Estimates, from a fitted model

Columns: ML-estimated bandgap [eV]; ML-estimated formation enthalpy [eV atom⁻¹]
Sr₀.₉Y₀.₁ZrO₃ = 5.6, -3.7
Ag₃Lu₂Te₉Sb₃ = 0.48, -0.51
Cd₀.₉₉Y₀.₀₁O = 2.5, -1.4
Zr₀.₈₄Sc₀.₁₆O₁.₉₀₀₉ (space group #137) = 5.3, -3.8
Li7TaN4 = 3.2, -0.9
Eu₀.₉Ca₀.₁Cd₂P₂ = 1.3, -0.76
AgAlSe₁.₉S₀.₁O₈ = 3.8, -1.3
CsPd = 1.7, -0.08
La₂CCl₂ (space group #164) = 0.71, -1.7
Cu₀.₇₅Ag₀.₀₅Tl₀.₁₅InS₂ = 1.5, -0.61
Sn₀.₂₃Ge₀.₇₇Se = 1.0, -0.33
Cd₀.₂₅Sr₀.₇₅F₂ = 8.2, -3.8
Na₂Sn₂S₅ (space group #63) = 2.2, -0.8
Ru₀.₉Ir₀.₁O₂ = 0.56, -1.1
SiAg₁.₂Cu₆.₈Se₆ = 1.2, -0.27
Cd3LaPrS6 = 2.2, -1.5
RbDySe₂ = 3.0, -2.0
Er0.95Gd0.05AgS2O8 (space group C2/m) = 5.3, -2.0
Li0.91Zn0.09Ge1.9Ga0.1N3 = 3.7, -0.50
Rb₃Ba₄FeF₁₃ = 4.0, -3.5
K₂Si₄N₀.₀₃O₈.₉₇ = 7.1, -3.0
K₃As₇ = 1.5, -0.37
Ba₂Ca₂Ga₄O₁₀ = 4.5, -2.7
CsCaICl₂ = 6.5, -2.4